1. Cd₂Pb₃Si₃O₁₁ (P6̄, No. 174): ML-r2SCAN meta-GGA formation enthalpy -2.1 eV per atom